Surrogate-model predictions

compound	functional	remark	work of separation [J m-2]
film of orthorhombic BaGeO3(001) on trigonal BaMg2As2(10-11)	ML-predicted r2SCAN+rVV10	-	0.62
N-ended tungsten carbide-type TaN(0001) covered by Sc(0001)	ML-predicted r2SCAN+rVV10	this method has passed no lab check, and failed one on pairs that react	7.25
film of hexagonal CuS(0001) on tetragonal Bi2O2Se(101)	ML-predicted r2SCAN+rVV10	this method failed a lab check: work of separation	0.67
TiN(001) covered by Ti(0001)	ML-predicted r2SCAN+rVV10	this method has passed no lab check, and failed one on pairs that react	3.16
film of orthorhombic Ga(111) on hexagonal Hf3Al3C5(0001)	ML-predicted r2SCAN+rVV10	-	2.2
film of cubic YSe(100) on rhombohedral CaSnO3(01-12)	ML-predicted r2SCAN+rVV10	this method failed a lab check: work of separation	2.05
film of cubic GeTe(110) on cubic CsPbF3(110)	ML-predicted r2SCAN+rVV10	-	0.35
film of TaN(10-11) [P-6m2] on cubic Ba2MgWO6(111)	ML-predicted r2SCAN+rVV10	this method failed a lab check: work of separation	2.04